ML estimates for real and hypothetical materials (not simulated directly)

With ML-DFT-r2SCAN, we obtain for a (01-12)-oriented Bi<sub>2</sub>TlAs<sub>2</sub> surface in R-3m a mean of the two principal surface stresses (tension positive) of 0.31 N/m.
Calculations on W<sub>3</sub>Nb<sub>2</sub>ZrCaLi<sub>2</sub>O<sub>18</sub> in P3 with ML-DFT-r2SCAN yield a crystal binding energy relative to isolated atoms of 6.44 eV/atom.
Calculations on the (111) surface of ScTaO4 in Cmmm with ML-r2SCAN+U yield a predicted band gap energy at the crystal face of 3.25 eV.
With ML-DFT-r2SCAN, we obtain for Mg<sub>12</sub>Sc<sub>18</sub>B<sub>8</sub>Au<sub>5</sub>C<sub>12</sub> in Cmcm a hyperbolic bandwidth of 0.001 eV.
With ML-DFT-r2SCAN, we obtain for In<sub>4</sub>TlAgS<sub>8</sub> in R3m (at 300 K) a lattice thermal conductivity along [001] of 1.55 W m⁻¹ K⁻¹.
With ML-r2SCAN+rVV10, we obtain for orthorhombic SnNd₂S₄ in Pnma an elastic modulus c<sub>12</sub> of 35 GPa.
Calculations on the point defect Sn<sub>Bi</sub> in TaBiO<sub>4</sub> in Pnna with ML-r2SCAN, against HSE06's band edges yield a depth of the deepest CTL from the closest band edge of 1.94 eV.
Calculations on the corundum-type Ga<sub>2</sub>O<sub>3</sub>(01−12)/K(110) interface with ML-r2SCAN+rVV10 (remark: this method failed a lab check) yield a W<sub>adh</sub> (upper limit 2 × metal surface energy) of 0.296 J/m2.
With ML-r2SCAN+rVV10, we obtain for Bi<sub>2</sub>GaIn<sub>2</sub> in Ibam an imaginary permittivity ε″ at 633 nm of 28.2.
With ML-r2SCAN+rVV10 and r2SCAN, we obtain for triclinic InAgGeS₄ in P1̄ a polaron binding energy for holes of 50 meV.
With ML-DFT-r2SCAN, we obtain for Ti3Rh2Ir2 in P21/c a hyperbolic bandwidth of 0.000 eV.
Calculations on Al<sub>2</sub>O<sub>7</sub>Po<sub>2</sub> in C2/c with ML-r2SCAN shifted to the HSE06 gap yield an optical constant n at 589 nm of 2.14.